Surrogate-model predictions

Q: What does ML-r2SCAN+rVV10 give for cubic La₂O₃(110) on top of YScO₃(001)?
A: The W_sep is 1.69 J/m².

Task: estimate the ML-r2SCAN+rVV10 result for SrO₂(001) on top of tetragonal HfO₂(100).
Answer: W_sep 1.37 J/m²

Task: estimate the ML-r2SCAN+rVV10 result for Ar(110) on top of Ca₃Ti₂O₇(110).
Answer: W_sep 0.15 J/m²

Q: What does ML-r2SCAN+rVV10 give for trigonal SiO₂(01-11) on top of ZrCoBi(110)?
A: The W_sep is 1.69 J/m².

Task: estimate the ML-r2SCAN+rVV10 result for ZrS₂(0001) on top of SnO₂(101).
Answer: W_sep 0.29 J/m²

Q: What does ML-r2SCAN+rVV10 give for Ni₃C(10-14) on top of PdS(101) (remark: this method failed a lab check: work of separation)?
A: The W_sep is 2.89 J/m².

Task: estimate the ML-r2SCAN+rVV10 result for Mo₃Ge(100) on top of CuSe₂(010).
Answer: W_sep 2.97 J/m²

Task: estimate the ML-r2SCAN+rVV10 result for Sr₄P₂O(110) on top of Rb₂P₃(111).
Answer: W_sep 0.54 J/m²

Task: estimate the ML-r2SCAN+rVV10 result for HgPo(100) on top of Sm(0001).
Answer: W_sep 2.29 J/m²

Task: estimate the ML-r2SCAN+rVV10 result for RbDyS₂(10-14) on top of SnSe(100) (Pnma).
Answer: W_sep 0.6 J/m²

Task: estimate the ML-r2SCAN+rVV10 result for P4/mbm YB4(110) on I4/mmm Pt2Si(101).
Answer: W_sep 3.22 J/m²

Task: estimate the ML-r2SCAN+rVV10 result for P4/mmm TaRu(101) on Pnma SrTa2O6(100) (remark: this method failed a lab check: work of separation).
Answer: W_sep 2.06 J/m²

Task: estimate the ML-r2SCAN+rVV10 result for TiSb₂(101) on top of Ba₃V₂O₈(01-15) (remark: this method failed a lab check: work of separation).
Answer: W_sep 1.14 J/m²

Task: estimate the ML-r2SCAN+rVV10 result for Fe₃Al₂Si₄(010) on top of ScSi(010).
Answer: W_sep 2.71 J/m²

Q: What does ML-r2SCAN+rVV10 give for PtGe(001) on top of GdVO₄(110) (remark: this method failed a lab check: work of separation)?
A: The W_sep is 0.86 J/m².

Q: What does ML-r2SCAN+rVV10 give for ZrNi₃(10-10) on top of RbTmO₂(10-11) (remark: this method failed a lab check: work of separation)?
A: The W_sep is 1.53 J/m².

Task: estimate the ML-r2SCAN+rVV10 result for Fd-3m Si(111) on Pnma YCuS2(001).
Answer: W_sep 1.25 J/m²

Q: What does ML-r2SCAN+rVV10 give for Pm-3m LaCd(100) on P42/nmc HfO2(001) (remark: this method failed a lab check: work of separation)?
A: The W_sep is 1.69 J/m².

Task: estimate the ML-r2SCAN+rVV10 result for CuAu₃(100) on top of VIr₃(100).
Answer: W_sep 5.04 J/m²

Q: What does ML-r2SCAN+rVV10 give for TaC(100) on top of Ca₂PI(10-14) (remark: this method failed a lab check: work of separation)?
A: The W_sep is 0.72 J/m².

Q: What does ML-r2SCAN+rVV10 give for ZrH₂(101) on top of tetragonal BaTiO₃(110) (remark: this method failed a lab check: work of separation)?
A: The W_sep is 1.45 J/m².

Task: estimate the ML-r2SCAN+rVV10 result for VTc(111) on top of Pd(111).
Answer: W_sep 4.8 J/m²

Task: estimate the ML-r2SCAN+rVV10 result for TaNi₂(001) on top of LaOS(201) (remark: this method failed a lab check: work of separation).
Answer: W_sep 1.86 J/m²

Task: estimate the ML-r2SCAN+rVV10 result for NbIr₃(100) on top of PtSb(10-10).
Answer: W_sep 3.14 J/m²